Surrogate-model predictions

When Pm-3m Ti3InN(110) on P-3m1 BaMg2Sb2(0001) is calculated with ML-predicted r²SCAN+rVV10 (remark: this method failed a lab check: work of separation), the interfacial work of separation is 2.17 J/m^2.